Compound  Symmetry  Method  Result
ZrRh4Zn2Ge  P4/mmm  ML-r2SCAN  θD 368 K
Br8GeSb  P-1, triclinic  ML-r2SCAN+rVV10  estimated Eg^SOC 1.01 eV
CoHf2Sc  Cmcm, orthorhombic  ML-r2SCAN  maximum integrated spin magnetization within an atomic sphere 0.65 μB
CoCuInO4  Imma, orthorhombic  ML-r2SCAN+U  vibrational free energy at 200 K 53.1 meV per atom